Surrogate-model predictions:

1. Pm-3m PrCd(110) on R-3m CdCN2(01-12): ML-r2SCAN+rVV10 (remark: this method failed a lab check) work of separation 1.6 J/m²
2. trigonal SrMg2Sb2(0001)/cubic InP(111)A, lattice match 4: ML-r2SCAN+rVV10 (remark: this method failed a lab check) work of separation 1.1 J/m²
3. Fm-3m VN(100) on F-43m GaP(100): ML-r2SCAN+rVV10 (remark: this method failed a lab check) work of separation 1.2 J/m²
4. cubic MgSe(100)/P-AuBr(001): ML-r2SCAN+rVV10 (remark: this method failed a lab check) work of separation 0.2 J/m²
5. cubic MgRh2O4(110)/tetragonal CuInSe2(101): ML-r2SCAN+rVV10 (remark: this method failed a lab check) work of separation 1.8 J/m²
6. cubic Ca(110)/cubic BaSnO3(100): ML-r2SCAN+rVV10 (remark: this method failed a lab check) work of separation 3.6 J/m²
7. orthorhombic Sr3Sn2O7(100)/hexagonal Tc(0001): ML-r2SCAN+rVV10 (remark: this method failed a lab check) work of separation 1.4 J/m²
8. trigonal MgBr2(0001)/cubic BAs(111)B, lattice match 2: ML-r2SCAN+rVV10 (remark: this method failed a lab check) work of separation 0.2 J/m²
9. Fd-3m Si(100) on R-3m LaCuO2(01-12): ML-r2SCAN+rVV10 (remark: this method failed a lab check) work of separation 1.5 J/m²
10. Ia-3 In2O3(110) on P42/nmc HfO2(100), fit 3: ML-r2SCAN+rVV10 (remark: this method failed a lab check) work of separation 3.0 J/m²
11. fcc Au(111)/monoclinic Lu2WO6(001): ML-r2SCAN+rVV10 (remark: this method failed a lab check) work of separation 0.9 J/m²
12. orthorhombic PtGe2(010)/stannite Cu2CdSnTe4(103): ML-r2SCAN+rVV10 (remark: this method failed a lab check) work of separation 1.1 J/m²
13. cubic PdCu3(100)/orthorhombic MoP2(021): ML-r2SCAN+rVV10 (remark: this method failed a lab check) work of separation 2.9 J/m²
14. α-W(100)/bct Pa(110): ML-r2SCAN+rVV10 (remark: this method failed a lab check) work of separation 5.1 J/m²
15. I4/mmm In(101) on P-1 CaGe2O5(10-1), fit 2: ML-r2SCAN+rVV10 (remark: this method failed a lab check) work of separation 1.0 J/m²
16. P21 Te2O5(100) on P-4m2 AlGaAs2(100) [zincblende (110)]: ML-r2SCAN+rVV10 (remark: this method failed a lab check) work of separation 2.0 J/m²
17. rhombohedral Ti8C5(01-12)/SiO2(001) [P41212]: ML-r2SCAN+rVV10 (remark: this method failed a lab check) work of separation 2.8 J/m²
18. pyrochlore Gd2Sn2O7(110)/orthorhombic PtGe(011): ML-r2SCAN+rVV10 (remark: this method failed a lab check) work of separation 1.2 J/m²
19. Pm-3n V3Sn(111) on P-3m1 Pd3P2S8(0001): ML-r2SCAN+rVV10 (remark: this method failed a lab check) work of separation 3.1 J/m²
20. zircon-type YVO4(100)/InSe(0001) [P63/mmc]: ML-r2SCAN+rVV10 (remark: this method failed a lab check) work of separation 0.3 J/m²
21. tetragonal TaO2(100)/cubic InP(110): ML-r2SCAN+rVV10 (remark: this method failed a lab check) work of separation 0.7 J/m²
22. tetragonal W2B(211)/TaN(10-10) [P-6m2], lattice match 3: ML-r2SCAN+rVV10 (remark: this method failed a lab check) work of separation 3.2 J/m²
23. rutile IrO2(100)/L12 CuAu3(111): ML-r2SCAN+rVV10 (remark: this method failed a lab check) work of separation 1.9 J/m²
24. C15 LuIr2(100)/orthorhombic MoO3(100): ML-r2SCAN+rVV10 (remark: this method failed a lab check) work of separation 2.9 J/m²
25. monoclinic ZrS3(001)/hexagonal GaN(10-10), lattice match 3: ML-r2SCAN+rVV10 (remark: this method failed a lab check) work of separation 0.4 J/m²
26. Fm-3m ThN(100) on Cmcm Ta3N5(001): ML-r2SCAN+rVV10 (remark: this method failed a lab check) work of separation 2.8 J/m²
27. hexagonal GaN(11-20)/Ruddlesden-Popper Ca3Ti2O7(110), lattice match 3: ML-r2SCAN+rVV10 (remark: this method failed a lab check) work of separation 1.9 J/m²
28. half-Heusler NbFeSb(110)/monoclinic AlWO4(20-1): ML-r2SCAN+rVV10 (remark: this method failed a lab check) work of separation 1.5 J/m²
29. tetragonal Si3Ge(110) [diamond structure (100)]/cubic Si(100): ML-r2SCAN+rVV10 (remark: this method failed a lab check) work of separation 2.4 J/m²
30. Pm-3m TmAu(110) on Pm-3m BaSnO3(100): ML-r2SCAN+rVV10 (remark: this method failed a lab check) work of separation 3.3 J/m²
31. rhombohedral SbI3(0001)/tetragonal NaMgAs(001), lattice match 2: ML-r2SCAN+rVV10 (remark: this method failed a lab check) work of separation 0.3 J/m²
32. Fm-3m AgBr(100) on P63/m Si3N4(10-10): ML-r2SCAN+rVV10 (remark: this method failed a lab check) work of separation 1.2 J/m²